Machine-learning estimates, not calculations

We ran estimated HSE06 on the F_i-N_i pair in monoclinic HfO2 and found that its fixed-charge binding energy (q = 0) is 1.02 eV.

We ran surrogate HSE06 on the nearest-neighbour pair of the Na_Al substitutional defect and a single F atom replacing O in θ-Al2O3 (remark: shallow levels aren't counted) and found that its ε(0/-1) referenced to the valence band edge is 1.06 eV.